Machine-learned estimates follow: all values approximate what the named method would give, and none is a calculation or measurement. Some random noise has been added.

Result for an interface between Hf2Cu and SiGe(110) containing C at an interstitial site (remark: an idealized interface), ML-r2SCAN level, segregation energy: -3.14 eV.
For the nearest-neighbour configuration of Si on the Ga sublattice and one Mn atom in place of a host Ga atom in zinc-blende GaP, we find the ML-HSE06 defect binding energy (pair and separate parts all uncharged, positive means bound) to be 0.31 eV.
The ML-HSE06 prediction for the defect-pair binding energy (all species neutral, positive for attraction) of the Sr_Si substitutional defect paired with Au occupying one Si site at nearest-neighbour distance in SiGe, ordered as zinc blende (the real alloy is random) is 1.4 eV.
What does ML-r2SCAN give for the segregation energy (best interface site versus semiconductor bulk, negative values favour pile-up) of the Al-on-Si substitution placed at the NbSi2-on-SiGe(110) interface (remark: an idealized interface)? -0.9 eV.
Here the pair binding energy (energy of the isolated neutral defects minus that of the neutral pair) for a single Ti interstitial paired with a single Ti atom replacing Ge at nearest-neighbour distance in germanium is given by ML-HSE06 as 1.6 eV.
Going by ML-HSE06, the binding energy (energy released when two neutral defects form a neutral pair) for one Se atom in place of a host O atom with the N interstitial as its nearest neighbour in HfO2 (Pca21) should be 1.0 eV.
